monoclinic K2NaPuBr6 (P21/c, #14) | ML-hybrid DFT (HSE06) | predicted bandgap 3.57 eV
orthorhombic Zr<sub>2</sub>PdAg (Pmc2<sub>1</sub>, No. 26) | ML-DFT (r2SCAN) | modulus of elasticity in shear 32.9 GPa